- trigonal Rb2PtC2(10-10) on a monoclinic Ta2O5(100) substrate: ML-r²SCAN+rVV10 with HSE06 band edges valence offset (film less substrate) 4.84 eV
- AlAsO4 (#82), chromium replacing aluminum: an ML model of the study of a defect (r²SCAN+rVV10, against HSE06's band edges, with one trapped carrier's self-interaction removed) (remark: further charges may be stable) defect's formation energy in mid-gap, under the growth that favours it 1.49 eV
- SrMgPd (Pnma): ML-r²SCAN+rVV10 formation energy -0.51 eV/atom
- Mg2TiPd8 (C2/m), Ti migration by the vacancy mechanism, path: the easiest: ML-r²SCAN on a learned potential's paths migration barrier 1.69 eV
- IrSn2 on Si(001): ML-DFT-r2SCAN interface energy 0.66 J/m²
- W2YCu3O9 (#194), pair of W_Y and Y_W antisite defects, charge: 0: ML-DFT-r2SCAN energy to exchange two nearby atoms 3.22 eV
- OsPt on amorphous Al2O3 with 7 O/nm² between them: ML-DFT-r2SCAN (remark: a learned potential made the glass; this method failed a lab check) effective work function 6.39 eV
- C3H16N2O8P2(20-1) slab (#15): ML-r²SCAN+rVV10 surface energy 0.28 J/m2
- ScAl3/InP(001) Schottky junction: ML-r²SCAN with HSE06 band edges (remark: this method failed a lab check) electron barrier 0.17 eV
- CuHP2O6 (C2/c), (100) surface: ML-DFT-r2SCAN adsorption energy of H by r2SCAN 1.01 eV
- PbHgS2 (P1), (130) surface: ML-RPBE adsorption energy of N by RPBE 2.19 eV
- stack of two Sb2S2O monolayers: ML-r²SCAN+rVV10 (remark: this method failed a lab check) work of separation 0.352 J/m²